Machine-learning estimates, not calculations

Compound & Symmetry & System & Method & Remark & Result \\
\hline
GaN & - & Cu(Ga)-As(N) complex & ML-estimated HSE06 & shallow levels aren't counted & transition level above valence band (+2/+1) 0.23 eV \\
alpha-quartz SiO2 & P3221 & Li(i)-Be(i) complex & ML-predicted HSE06 & shallow levels aren't counted & transition level above valence band (+3/+1) 3.76 eV \\